Machine-learning estimates, not calculations

| formula | space group | system | functional | remark | result |
|---|---|---|---|---|---|
| alpha-Al2O3 | R-3c | O_i interstitial beside tantalum substituting for aluminum | ML-HSE06 | shallow levels aren't counted | location of ε(+2/0) above the valence band edge 2.78 eV |
| monoclinic ZrO2 | - | Ta-on-Zr substitution immediately neighbouring Ta on the Zr sublattice | ML-HSE06 | shallow levels aren't counted | transition level above valence band (+2/+1) 4.35 eV |
| 4H-SiC | - | Te replacing a C atom beside a Mg atom occupying a Si site | surrogate HSE06 | shallow levels aren't counted | transition level above valence band (+2/+1) 0.32 eV |
| silicon | - | Zn substituting for Si and the Mn interstitial on neighbouring sites | estimated HSE06 | shallow levels aren't counted | +1/0 ionization level above the VBM 0.43 eV |
| wurtzite GaN | - | Cd_Ga-Cu_i complex | ML-HSE06 | shallow levels aren't counted | ε(+1/0) referenced to the valence band edge 1.15 eV |
| HfO2 | Pca21 | K atom occupying a Hf site paired with a W atom occupying a Hf site | surrogate HSE06 | shallow levels aren't counted | transition level above valence band (-2/-3) 4.14 eV |
| β-Ga2O3 | - | Fe occupying one Ga site paired with one P atom in place of a host Ga atom at nearest-neighbour distance | ML-estimated HSE06 | shallow levels aren't counted | position of the +2/+1 level above the VBM 2.85 eV |